Machine-learning estimates, not calculations

{"formula": "Ca (111) with a FeCo (110) overlayer", "xc": "ML-estimated r2SCAN+rVV10", "work of separation [J/m2]": 2.62}